## Nb<sub>3</sub>SbO<sub>6</sub> (P-6m2, No. 187)
ML-r²SCAN+rVV10 results
D(E<sub>F</sub>): 0.209 per eV per atom

## SnCu<sub>3</sub>Ti<sub>3</sub>La<sub>2</sub>Se<sub>3</sub>O<sub>19</sub> (P-1, No. 2)
ML-r²SCAN+rVV10 results
inverse volume compressibility: 71 GPa

## AlLaTeO<sub>6</sub> (P-31c, No. 163)
ML-r²SCAN+rVV10 results
total magnetic moment per atom: 0.000 μ_B/atom

## In<sub>2</sub>Zn<sub>4</sub>Mn<sub>2</sub>Ca<sub>2</sub>Se<sub>9</sub> (I-42m, No. 121)
ML-r²SCAN results
phonon free energy at 298 K: -45 meV per atom

## SnInAgY (Pmmm, No. 47)
ML-r²SCAN results
dip reflectance: 60.6 %

## Ga<sub>3</sub>Tl<sub>3</sub>Se<sub>2</sub>S<sub>4</sub>O<sub>24</sub> (P2<sub>1</sub>2<sub>1</sub>2, No. 18)
ML-r²SCAN results
transverse sound velocity: 2.32 km s⁻¹

## ZrNi<sub>4</sub> (I4/m, No. 87)
ML-r²SCAN results
smallest eigenvalue of the unscreened plasma frequency tensor: 3.26 eV

## Rb5Se7 (P21/m)
ML-DD-r²SCANH with spin-orbit coupling results
lowest direct band-to-band transition energy minus band gap in DD-r2SCANH: 0.033 eV